formula & symmetry & theory & reflectance at a wavelength of 450 nm [%] \\
\hline
Mn$_{8}$Al$_{3}$InRu$_{4}$C$_{4}$ & #42 & ML-r²SCAN & 49.3 \\
La$_{2}$Hf$_{2}$Ge & #64 & ML-r²SCAN & 53.0 \\
Mg$_{4}$PdPt$_{5}$ & #47 & ML-r²SCAN & 58.0 \\
OAgGa$_{4}$ & #140 & ML-r²SCAN & 67.0 \\
Ti$_{6}$Nb$_{3}$V$_{3}$Co$_{2}$Pt$_{2}$ & #164 & ML-r²SCAN & 57.3 \\
Ba3Co2Sn3 & Cmcm & ML-r²SCAN & 41.5 \\
Sc$_{3}$Cu & #71 & ML-r²SCAN & 47.1 \\
Ca$_{3}$Au$_{2}$In & #164 & ML-r²SCAN & 39.4 \\
RhNbTe$_{2}$ & #14 & ML-r2SCAN+rVV10 & 44.8 \\
TaFe$_{2}$SbRh$_{32}$ & #123 & ML-r²SCAN & 72.3 \\
SrRu$_{2}$Ga$_{2}$B & #123 & ML-r²SCAN & 40.2 \\
Sr4Zn5RuRh & P3m1 & ML-r²SCAN & 53.8 \\
Zr$_{2}$Rh$_{4}$Fe$_{3}$ & #12 & ML-r²SCAN & 55.0 \\
LaIrNi & P4/nmm & ML-r²SCAN & 54.3 \\
La$_{2}$Sr$_{2}$Cu & #123 & ML-r²SCAN & 51.0 \\
Sc$_{5}$AlRu$_{6}$ & #71 & ML-r²SCAN & 40.4 \\
La$_{5}$ZnSe$_{6}$ & #12 & ML-r2SCAN+rVV10 & 15.4 \\
Sc$_{2}$Mn$_{3}$Ga & #194 & ML-r²SCAN & 48.2 \\
MgNbRu$_{2}$ & #225 & ML-r²SCAN & 56.0 \\
Rh2NiHg3 & P4/mmm & ML-r²SCAN & 46.7 \\
Nb$_{2}$CuGa & #123 & ML-r²SCAN & 50.8 \\
BaTa$_{4}$Al$_{5}$CrP$_{2}$Ru & #129 & ML-r²SCAN & 49.0 \\
Ca$_{2}$Pt$_{3}$SrSn$_{4}$ & #47 & ML-r²SCAN & 42.9 \\
Mg3Pd4Sn & I4/mmm & ML-r²SCAN & 37.2 \\
Pd3AuZn3 & Cmmm & ML-r²SCAN & 51.4 \\
Sr$_{3}$MoTe$_{5}$ & #11 & ML-r²SCAN & 28.9 \\
Hf4Ru5Pd & P4/mmm & ML-r²SCAN & 48.3 \\
Nb2SrZn2 & P4/mbm & ML-r²SCAN & 50.5 \\
Sr2AuZn & P21/m & ML-r²SCAN & 48.8 \\
TiMg$_{2}$BiSb & #156 & ML-r2SCAN+rVV10 & 46.5 \\
Sr$_{2}$LaRh$_{4}$Sn$_{3}$ & #115 & ML-r²SCAN & 47.9 \\
LaMg$_{2}$PtGe & #139 & ML-r²SCAN & 50.5 \\